Values estimated by a neural network for real and hypothetical materials.

With ML-r2SCAN+rVV10, we obtain for cubic rubidium hexachlorotellurate (111) covered by hexagonal molybdenum ditelluride (0001) (remark: this method failed a lab check) a W_sep of 0.26 J/m².
With ML-r2SCAN+rVV10, we obtain for orthorhombic SrCaGe(001) covered by rhombohedral barium titanate (11-20) (remark: this method failed a lab check) a W_sep of 1.22 J/m².
Calculations on cubic sodium chloride (100) covered by cubic titanium nitride (100) with ML-r2SCAN+rVV10 (remark: this method failed a lab check) yield a W_sep of 0.37 J/m².
With ML-r2SCAN+rVV10, we obtain for tetragonal PdHg(110) covered by orthorhombic aluminum tantalate (010) (remark: this method failed a lab check) a W_sep of 0.86 J/m².
Calculations on CsCl-type YAg(100) covered by face-centered cubic palladium(100) with ML-r2SCAN+rVV10 (remark: this method failed a lab check) yield a W_sep of 4.52 J/m².
Calculations on trigonal tellurium(10-10) covered by cubic TiW(100) [bcc (100)] with ML-r2SCAN+rVV10 (remark: this method failed a lab check) yield a W_sep of 3.31 J/m².
Calculations on Imm2 Cu2SnTe3(010) on P4/ncc Sr3SiO5(100) with ML-r2SCAN+rVV10 (remark: this method failed a lab check) yield a W_sep of 0.71 J/m².
With ML-r2SCAN+rVV10, we obtain for orthorhombic germanium difluoride (101) covered by cubic strontium selenide (100) (remark: this method failed a lab check) a W_sep of 0.62 J/m².
With ML-r2SCAN+rVV10, we obtain for Pnma Tl2BeF4(001) on R-3m Bi(0001) (remark: this method failed a lab check) a W_sep of 0.30 J/m².
Calculations on fcc copper(111) covered by tetragonal MnPd(001), coincidence cell 2 with ML-r2SCAN+rVV10 (remark: this method failed a lab check) yield a W_sep of 3.25 J/m².
With ML-r2SCAN+rVV10, we obtain for orthorhombic calcium stannate (001) covered by tetragonal MnGa(110) (remark: this method failed a lab check) a W_sep of 1.78 J/m².
Calculations on tetragonal VNi3(101) covered by tetragonal rubidium azide (101) with ML-r2SCAN+rVV10 (remark: this method failed a lab check) yield a W_sep of 2.01 J/m².
With ML-r2SCAN+rVV10, we obtain for defect chalcopyrite zinc aluminum telluride (100) covered by hexagonal cadmium(0001), coincidence cell 2 (remark: this method failed a lab check) a W_sep of 0.31 J/m².
Calculations on Pm-3m LaMg(100) on Fm-3m Ag(100), fit 3 with ML-r2SCAN+rVV10 (remark: this method failed a lab check) yield a W_sep of 2.00 J/m².
Calculations on fcc copper(110) covered by cubic barium fluoride (110), coincidence cell 2 with ML-r2SCAN+rVV10 (remark: this method failed a lab check) yield a W_sep of 0.76 J/m².
Calculations on tetragonal Zr3GeO8(001) covered by rhombohedral MgB9N(10-11) with ML-r2SCAN+rVV10 (remark: this method failed a lab check) yield a W_sep of 2.27 J/m².
Calculations on orthorhombic perovskite calcium manganite (010) covered by titanium dioxide (112) (I41/amd) with ML-r2SCAN+rVV10 (remark: this method failed a lab check) yield a W_sep of 2.15 J/m².
Calculations on Cmcm YSi(010) on Fm-3m CaO(100) with ML-r2SCAN+rVV10 (remark: this method failed a lab check) yield a W_sep of 0.72 J/m².
With ML-r2SCAN+rVV10, we obtain for P63/mmc Ta2GaC(0001) on Cmcm InPO4(010) (remark: this method failed a lab check) a W_sep of 2.67 J/m².
With ML-r2SCAN+rVV10, we obtain for orthorhombic K2PtS2(011) covered by cubic zinc selenide (111)A, coincidence cell 2 (remark: this method failed a lab check) a W_sep of 0.57 J/m².
Calculations on monoclinic Ba3P14(010) covered by orthorhombic platinum dioxide (010), coincidence cell 3 with ML-r2SCAN+rVV10 (remark: this method failed a lab check) yield a W_sep of 2.44 J/m².
With ML-r2SCAN+rVV10, we obtain for P63mc AlN(0001)A on Pnma Ca2GeO4(101) (remark: this method failed a lab check) a W_sep of 2.59 J/m².
With ML-r2SCAN+rVV10, we obtain for cubic BaMoO3(100) covered by cubic ScPt(110) (remark: this method failed a lab check) a W_sep of 2.35 J/m².
With ML-r2SCAN+rVV10, we obtain for anosovite-type tantalum(V) nitride (001) covered by tetragonal TiAlN2(001) [rock salt (100)] (remark: this method failed a lab check) a W_sep of 2.83 J/m².
Calculations on Fm-3m Fe3Si(111) on P-3m1 Nd2O3(01-11), fit 2 with ML-r2SCAN+rVV10 (remark: this method failed a lab check) yield a W_sep of 1.83 J/m².
Calculations on cubic indium phosphide (110) covered by tetragonal Ca4As2O(001), coincidence cell 2 with ML-r2SCAN+rVV10 (remark: this method failed a lab check) yield a W_sep of 0.66 J/m².
With ML-r2SCAN+rVV10, we obtain for B2 TmTl(110) covered by cubic nickel monoaluminide (110) (remark: this method failed a lab check) a W_sep of 2.42 J/m².
With ML-r2SCAN+rVV10, we obtain for hexagonal Nb5N6(10-10) covered by L12 NbRh3(100) (remark: this method failed a lab check) a W_sep of 4.27 J/m².
Calculations on trigonal SrZn2P2(0001) covered by tetragonal zirconium silicon selenide (001) with ML-r2SCAN+rVV10 (remark: this method failed a lab check) yield a W_sep of 0.49 J/m².
With ML-r2SCAN+rVV10, we obtain for orthorhombic Y3GaO6(110) covered by NaCl-type erbium arsenide (100) (remark: this method failed a lab check) a W_sep of 1.06 J/m².
With ML-r2SCAN+rVV10, we obtain for titanium dioxide (112) (I41/amd) covered by tetragonal copper aluminum diselenide (103) (remark: this method failed a lab check) a W_sep of 1.03 J/m².
Calculations on cubic zinc telluride (110) covered by cubic SrPd2(110) with ML-r2SCAN+rVV10 (remark: this method failed a lab check) yield a W_sep of 1.53 J/m².